Surrogate-model predictions

surrogate r2SCAN+rVV10 predicts that P4/mmm FePt(100) on P6/mmm HfB2(10-11) has a work of separation of 3.9 J/m².

surrogate r2SCAN+rVV10 predicts that Fm-3m Pd(111) on Pm-3n W(110) has a work of separation of 5.3 J/m².

surrogate r2SCAN+rVV10 gives P6/mmm ScB2(10-11) on R-3m Ti5Al2C3(0001) a work of separation of 3.8 J/m².

surrogate r2SCAN+rVV10 gives a Ta3B2(110)/Zr5Si3(10-10) junction a work of separation of 5 J/m².